Estimated by a model fitted to DFT

## HfZrO4 (Pc), S on O's site next to Ti on Hf's site, an ordered alloy
ML-HSE06 results
E_bind (energy released on pairing) for (S_O–Ti_Hf)^{-2} formed from S_O^{0} + Ti_Hf^{-2}: 0.66 eV

## alpha-SnO (P4/nmm), Hf on Sn's site next to Na on Sn's site
estimated HSE06 results
E_bind (energy released on pairing) for (Hf_Sn–Na_Sn)^{-1} formed from Hf_Sn^{0} + Na_Sn^{-1}: 0.02 eV

## cubic BAs (F-43m, #216), Mg-vacancy pair (Mg_B–V_As)
surrogate HSE06 results
E_bind (energy released on pairing) for neutral defects: 3.13 eV

## α-Al2O3, Ta-O pair (Ta_Al–O_i)
surrogate HSE06 results
E_bind (energy released on pairing) for (Ta_Al–O_i)^{+2} formed from Ta_Al^{+2} + O_i^{0}: 0.36 eV